Approximate values: calculated results with some random noise added.

Approximate HSE06 metastable transition level above valence band (+6/+5) for a defect pair of a substitutional carbon impurity at the oxygen site and a substitutional tantalum impurity at the hafnium site (C(O)–Ta(Hf)) in HfZrO4 (Pc, an ordered alloy): 1.63 eV.
Approximate r2SCAN transition level above valence band (+1/-1) for a defect pair of a substitutional carbon impurity at the oxygen site and a substitutional yttrium impurity at the zirconium site (C(O)–Y(Zr)) in HfZrO4 (Pc, an ordered alloy): 2.8 eV.
The activation energy of diffusion for migration of the Mo(Ru)–V(Ru) pair in hcp Ru, according to approximate r2SCAN, is 4.89 eV.
If you need the valence offset (film less substrate) for SrBi2Ta2O9(110) deposited on Sr2Sn(101), approximate r2SCAN+rVV10 with HSE06 band edges gives about -3.03 eV.
Within approximate r2SCAN, the binding energy (positive if they attract) (N_O(-1) + N_O(0) → N_O–N_O(-1)) for N on O's site next to N on O's site in rutile GeO2 (P42/mnm) comes to about 0.15 eV.
For Rh dissolved in W at 500 K, we find the approximate r2SCAN free energy of segregation to grain boundaries to be -1.75 eV.
The predicted transition level below conduction band (+1/0) for an aluminum vacancy (V(Al)) in 2H-AlN (remark: v_Al can rearrange into a lower defect), using approximate HSE06, is about 4.74 eV.
The approximate r2SCAN+rVV10 with HSE06 band edges number for the electron barrier of the Ti2GaN(10-11)/CaTe(100) interface (remark: this method failed a lab check: a barrier's change between two metals on one substrate) is 0.1 eV.
With exchange and correlation described by approximate HSE06, the binding energy (positive if they attract) (between neutral defects) for a defect pair of a substitutional silicon impurity at the indium site and hydrogen in an interstitial position (Si(In)–H(i)) in c-In2O3 is 0.5 eV.
The table lists the approximate HSE06 segregation energy (from the interior of Si0.75Ge0.25) for In in place of Ge or Si at the interface of Si0.75Ge0.25 on Si(110) (1.19×10¹⁴ per cm²) (remark: the alloy is an ordered stand-in) as about 0.0 eV.
With the approximate r2SCAN functional, the migration barrier (in all three dimensions) for migration of the Cu(Zn)–V(Zn) pair in zinc-blende ZnSe (3- charge state) (remark: The guest and the vacancy have formal charges of one sign, so they may repel, and be kept together only by the definition) works out to about 1.6 eV.
Evaluating the binding energy (positive if they attract) (between neutral defects) for P on Si's site next to interstitial H in 4H-SiC (P63mc) with approximate HSE06 gives about 2.48 eV.
The metastable transition level above valence band (0/-1) obtained with approximate HSE06 for Hf on Si's site next to interstitial H in alpha-quartz SiO2 (P3221) is about 3.9 eV.
The entry for In substituting for Ge or Si at the interface of Ge grown on Si0.25Ge0.75(001) (1.59×10¹⁴ per cm²) (remark: the alloy is an ordered stand-in) records the approximate r2SCAN partition energy (inside Ge less inside Si0.25Ge0.75) as about -0.1 eV.
Turning to Ag(i) migration in corundum Al2O3 (1+ charge state), the approximate r2SCAN upper bound on the migration barrier (in all three dimensions) amounts to 1.9 eV.
